Approximate values: calculated results with some random noise added.

With the approximate r2SCAN+rVV10 functional, the unrelaxed work of separation for the PdBi$_2$/single-layer α-In$_2$Se$_3$ (tetrahedral In down) contact works out to about 0.35 J/m².
In this work, the upper bound on the migration barrier (in all three dimensions) for migration of the Pd interstitial in corundum Al$_2$O$_3$ (q = 0) at the approximate r²SCAN level is about 1.88 eV.
The approximate r²SCAN number for the unrelaxed work of separation of Mo$_3$Hf/amorphous HfO$_2$ (remark: a learned potential made the glass) is about 3.45 J/m².
With the approximate HSE functional, the binding energy (positive if they attract) (between neutral defects) for Li$_{Be}$–H$_{i}$ in wurtzite BeO works out to 6.34 eV.
We consider the Ti–vacancy pair moving on the Ru sublattice in hcp Ru, for which the approximate r²SCAN vacancy formation energy is 2.68 eV.
In the approximate r²SCAN description of P in place of As at the interface of Al0.25Ga0.75As on GaAs(001) (0.78×10¹⁴ per cm²), the shift of the band offsets (Al0.25Ga0.75As less GaAs) is about 0.00 eV.
Next is In on Hf's site next to Sr on Hf's site in monoclinic HfO2 (P21/c) (remark: the host may rearrange around In_Hf–Sr_Hf(+2); the host may rearrange around In_Hf–Sr_Hf(0)), where approximate PBE0 puts the transition level above valence band (+2/0) at about 0.43 eV.
The entry for the YPtSb(110) (F$\bar{4}$3m)/GeSe(100) (Pnma) heterojunction records the approximate r2SCAN+rVV10 with HSE06 band edges conduction offset (film less substrate) as 0.43 eV.
Our approximate r²SCAN estimate of the transition level above valence band (0/-1) for N$_{O}$ in sinoite (N$_2$OSi$_2$) is 1.35 eV.
As for B$_{Si}$–Ti$_{Hf}$ in hafnon (HfO$_4$Si) (remark: the host may rearrange around B_Si–Ti_Hf(+1); the host may rearrange around B_Si–Ti_Hf(+2)), the transition level above valence band (+2/+1) with approximate HSE comes out at about 0.4 eV.
The transition level above valence band (0/-2) obtained with approximate r²SCAN for Y$_{Hf}$–Li$_{i}$ in monoclinic HfO$_2$ (P2$_1$/c) (remark: some electrons of Y_Hf–Li_i(-2) may be the host's own) is 4.59 eV.
